Rough figures, taken from calculations and perturbed at random.

Modelling the Dy₂O₃(110)/GeAsSe(001) heterointerface (remark: 4f levels left out) with approximate r2SCAN+rVV10 with HSE06 band edges, one finds that the valence offset (film less substrate) is -0.57 eV.
Approximate DFT-r2SCAN | the C impurity in Co at T = 750 K | segregation energy at the deepest site | about -1.0 eV
Approximate DFT-r2SCAN puts the vacancy formation energy for vacancy-mediated Re diffusion on the Au sublattice in Au at about 0.2 eV.
Question: For a nearest-neighbor Mg_{B}–V_{N} pair in h-BN, what is the binding energy (positive if they attract) (Mg_B(0) + v_N(+1) → Mg_B–v_N(+1)) in approximate PBE0? Answer: 3.47 eV.
We report the approximate DFT-HSE06 metastable transition level below conduction band (-1/-2) for a nearest-neighbor Al_{Zr}–Sc_{Hf} pair in monoclinic ordered Hf₀.₅Zr₀.₅O₂ (Pc, ordered mixed crystal) (remark: Al_Zr–Sc_Hf can rearrange into a lower defect) as 4.24 eV.
Question: For sample 1 of the contact of amorphous Ti₀.₃₃Si₀.₆₇ on silicon with Si replaced by B at plane 3, site 1 (4 Si neighbours), what is the segregation energy from the bulk in approximate r2SCAN (VASP, relaxed)? Answer: -0.1 eV.
In approximate DFT-r2SCAN, the binding energy (positive if they attract) (v_O(0) + v_O(0) → v_O–v_O(0)) associated with a nearest-neighbor V_{O}–V_{O} pair in zircon (ZrSiO₄) is about 0.46 eV.
If you need the valence offset (film less substrate) for the ferroelectric orthorhombic HfO₂(100)/AlF₃(01-12) heterointerface, approximate r2SCAN+rVV10 with HSE06 band edges gives about 3.16 eV.
The approximate r2SCAN+rVV10 with HSE06 band edges number for the hole barrier from the lower sheet into the upper of MoO3 on MoSe2 (remark: unreliable, as it has next to no gap; this method failed a lab check: barrier for holes) is 2.92 eV.
Within approximate DFT-HSE06, the segregation energy (from the interior of In0.5Ga0.5As) for Bi_As at the In₀.₅Al₀.₅As/In₀.₅Ga₀.₅As(001) interface (1.44×10¹⁴ cm⁻²) comes to -0.10 eV.
The approximate DFT-HSE06 binding energy (positive if they attract) (between neutral defects) for In on Cd's site next to interstitial H in zinc-blende CdTe (F-43m) is 0.65 eV.
As for Sb_i in the a-Ti₀.₅₀Si₀.₅₀ layer of a contact to Si (site 2, coordination 2 Ti + 7 Si, sample 10), the shift of the electron barrier with approximate r2SCAN (VASP, relaxed, spin orbit: False) comes out at about -0.05 eV.
For the segregation energy (from the interior of AlN) for the hydrogen interstitial at the interface between AlN and the GaN(0001) substrate (2.85×10¹⁴ cm⁻²), the approximate DFT-HSE06 value is -0.05 eV.
The approximate DFT-HSE06 segregation energy (from the interior of Si) for a substitutional Sn impurity (Ge or Si site) at the Si₀.₅Ge₀.₅-on-Si(001) interface (1.69×10¹⁴ cm⁻²) (remark: the alloy is an ordered stand-in) is about 0.0 eV.
Approximate DFT-HSE06 predicts the top of the highest hop in which the guest moves for P migration by the vacancy mechanism in GaN (P63mc, wurtzite, on N's site, paired with a vacancy of N, charge +1) to be 3.58 eV.
The short answer is that the approximate DFT-HSE06 partition energy (inside Ge less inside Si) for Na_i at the Ge/Si(001) heterointerface (1.69×10¹⁴ cm⁻²) is about -0.22 eV.
